# Neural-network predictions for possibly hypothetical materials (not calculations)

According to ML-r2SCAN, a neutral Ca monovacancy (V_Ca) in Al2CaAs2 in P63/mmc (under calcium-rich conditions) has a formation energy of 2.5 eV.
At the ML-r2SCAN level, PbSi2O6 in P42/mnm (temperature: 300) shows a mean lattice thermal conductivity with one isotope of each element at 300 K by the Boltzmann equation in r2SCAN of 13 W/(m K).
At the ML-r2SCAN+rVV10 with HSE06 band edges level, Y on the Np site (Y_Np) in NpY2Cs3S6 in C2/m (growth conditions most conducive to defect formation) (remark: further charges may be stable) shows a formation energy with Fermi level in mid gap of 0.1 eV.
At the ML-r2SCAN+rVV10 with HSE06 band edges level, orthorhombic Y3Ge5(011)/cubic Bi4Si3O12(100) (remark: this method failed a lab check) shows an electron barrier of 2.0 eV.
According to ML-r2SCAN, amorphous Ta54Si18Ni28 (remark: a learned potential made the glass) has a formation energy of -0.2 eV/atom.
At the ML-r2SCAN+rVV10 level, a-Zr0.66Nb0.34O2.17 (remark: a learned potential made the glass) shows a Young's modulus of 118 GPa.
According to ML-r2SCAN+rVV10, a-Ta0.43Ti0.22Ge0.19Zr0.16O2.215 (remark: a learned potential made the glass) has a formation energy of -2.9 eV/atom.
At the ML-r2SCAN level, AlN(10-10) covered by LaSi shows an interface energy of 1.6 J/m².